Surrogate-model predictions

{"formula": "zinc-blende GaP", "sg": "F-43m", "case": "S_P-Sb_Ga complex", "xc": "ML-predicted HSE06", "binding energy (attraction positive) for S_P(+1) + Sb_Ga(0) → S_P–Sb_Ga(+1) [eV]": 0.56}
{"formula": "Si-I", "case": "Ag_Si-Te_Si pair", "xc": "ML-predicted HSE06", "E_B (neutral) [eV]": 2.28}
{"formula": "monoclinic HfO2", "sg": "P21/c", "case": "substitutional C on the Hf site immediately neighbouring a single Cr interstitial", "xc": "ML-estimated HSE06", "energy gain upon C_Hf(0) + Cr_i(+1) → C_Hf–Cr_i(+1) [eV]": 1.95}
{"formula": "zinc-blende GaAs", "case": "As vacancy with Mo on the Ga sublattice as its nearest neighbour", "xc": "surrogate HSE06", "binding energy (positive if they attract) (between neutral defects) [eV]": 1.56}
{"formula": "α-quartz SiO2", "case": "interstitial C adjacent to Ga substituting for Si", "xc": "ML-HSE06", "binding energy at E_F = the conduction band's bottom [eV]": -1.09}
{"formula": "rutile SnO2", "case": "Ca_Sn-Y_Sn complex", "xc": "ML-estimated HSE06", "energy gain upon Ca_Sn(-2) + Y_Sn(-1) → Ca_Sn–Y_Sn(-3) [eV]": -0.82}
{"formula": "hafnon, HfSiO4", "case": "C on O's site next to Mg on Hf's site", "xc": "ML-predicted HSE06", "binding energy of the pair in charge state -1 [eV]": 1.27}
{"formula": "zinc-blende GaSb", "sg": "F-43m", "case": "first-neighbour pair formed by the H_i defect and N at a site normally held by Sb", "xc": "ML-predicted HSE06", "energy released by the reaction N_Sb(0) + H_i(-1) → N_Sb–H_i(-1) [eV]": 1.27}
{"formula": "β-Ga2O3", "sg": "C2/m", "case": "As occupying one O site in the first coordination shell of the N-on-O substitution", "xc": "ML-estimated HSE06", "binding energy (positive if they attract) (As_O(+3) + N_O(+2) → As_O–N_O(+5)) [eV]": 0.92}
{"formula": "wurtzite AlN", "sg": "P63mc", "case": "B atom occupying an Al site next to Ba on the Al site", "xc": "estimated HSE06", "binding energy (positive if they attract) (B_Al(0) + Ba_Al(-1) → B_Al–Ba_Al(-1)) [eV]": 0.81}
{"formula": "3C-SiC", "sg": "F-43m", "case": "Pd in place of one Si atom next to a missing C atom", "xc": "ML-HSE06", "Fermi-level-dependent binding energy at mid-gap [eV]": 2.77}
{"formula": "wurtzite GaN", "case": "interstitial Cr atom and the K-on-Ga substitution side by side", "xc": "estimated HSE06", "charge-neutral pair binding energy [eV]": 4.77}
{"formula": "monoclinic ZrO2", "case": "1NN complex of the F interstitial with an empty O lattice site", "xc": "ML-HSE06", "stabilization energy of the pair in v_O(+2) + F_i(0) → v_O–F_i(+2) [eV]": 0.87}
{"formula": "2H-WSe2", "case": "Ta on W's site next to interstitial Na", "xc": "ML-estimated HSE06", "neutral-state association energy [eV]": 1.84}
{"formula": "crystalline InGaZnO4, with Ga and Zn ordered in rows", "case": "Si_O-Sn_In complex", "xc": "ML-predicted HSE06", "binding energy (positive if they attract) (Fermi level at the valence band's top) [eV]": -1.71}
{"formula": "hexagonal La2O3", "case": "substitutional B on the La site directly beside substitutional Si on the La site", "xc": "ML-estimated HSE06", "binding energy (positive if they attract) (B_La(0) + Si_La(+1) → B_La–Si_La(+1)) [eV]": 0.55}
{"formula": "wurtzite ZnO", "case": "Ag_Zn-Br_O pair", "xc": "ML-predicted HSE06", "binding energy of the complex formed via Ag_Zn(0) + Br_O(+1) → Ag_Zn–Br_O(+1) [eV]": 0.42}
{"formula": "beta-Si3N4", "sg": "P63/m", "case": "Al substituting for Si paired with an O_i interstitial", "xc": "surrogate HSE06", "neutral-state association energy [eV]": 0.73}
{"formula": "theta-Al2O3", "case": "Cd at a site normally held by Al as a nearest neighbour of interstitial Ni", "xc": "estimated HSE06", "binding energy with pair and constituents neutral [eV]": 3.65}
{"formula": "HfZrO4", "sg": "Pc", "case": "Y-on-Hf substitution directly beside one Se atom in place of a host O atom, an ordered alloy", "xc": "ML-estimated HSE06", "binding energy for Se_O(+6) + Y_Hf(+1) → Se_O–Y_Hf(+7) [eV]": 1.39}
{"formula": "diamond", "case": "Pd in place of one C atom next to Si replacing a C atom", "xc": "ML-predicted HSE06", "binding energy at E_F = the conduction band's bottom [eV]": -0.01}
{"formula": "zinc-blende BAs", "case": "Ag_B-Si_As pair", "xc": "ML-HSE06", "stabilization energy of the pair in Ag_B(0) + Si_As(-1) → Ag_B–Si_As(-1) [eV]": 0.54}
{"formula": "tetragonal GeO2", "case": "Sc on the Ge sublattice adjacent to Br on the O sublattice", "xc": "ML-estimated HSE06", "equilibrium binding energy at the valence band's top [eV]": 1.12}
{"formula": "C-type Sc2O3", "case": "Ga occupying one O site in the first coordination shell of F at a site normally held by O", "xc": "surrogate HSE06", "binding energy (positive if they attract) (F_O(-1) + Ga_O(-3) → F_O–Ga_O(-4)) [eV]": 0.74}
{"formula": "rhombohedral LaAlO3", "case": "Mg on Al's site next to W on Al's site", "xc": "estimated HSE06", "stabilization energy of the pair in Mg_Al(-1) + W_Al(+2) → Mg_Al–W_Al(+1) [eV]": 0.39}
{"formula": "zinc-blende InP", "case": "Ga_P-Na_i pair", "xc": "ML-HSE06", "binding energy with the Fermi level at mid-gap [eV]": 0.4}
{"formula": "anatase TiO2", "case": "Sb_Ti substitution paired with yttrium in place of one titanium atom", "xc": "surrogate HSE06", "energy lowering upon pairing, Sb_Ti(+1) + Y_Ti(-1) → Sb_Ti–Y_Ti(0) [eV]": 0.06}
{"formula": "rock-salt MgO", "case": "substitutional Se on the O sublattice beside F replacing an O atom", "xc": "ML-estimated HSE06", "charge-conserving binding energy for F_O(+1) + Se_O(0) + 2 e⁻ → F_O–Se_O(-1) [eV]": 0.28}
{"formula": "zinc-blende AlAs", "case": "one O atom in place of a host As atom and one F atom in place of a host As atom on neighbouring sites", "xc": "estimated HSE06", "binding energy associated with F_As(+1) + O_As(+1) → F_As–O_As(+2) [eV]": 0.42}
{"formula": "2H-MoS2", "sg": "P63/mmc", "case": "nearest-neighbor pair of a Ti atom occupying a Mo site and a Ge_Mo substitution", "xc": "ML-HSE06", "binding energy (positive if they attract) (Ge_Mo(0) + Ti_Mo(-1) → Ge_Mo–Ti_Mo(-1)) [eV]": 0.17}
{"formula": "zinc-blende SiGe", "sg": "F-43m", "case": "Pd-on-Ge substitution directly beside one H atom in an interstitial position, an ordered alloy", "xc": "ML-HSE06", "binding energy in the neutral charge state [eV]": 1.37}
{"formula": "fluorite CeO2", "case": "C_O-Na_Ce complex", "xc": "ML-predicted HSE06", "binding energy of the pair in charge state -3 [eV]": 0.55}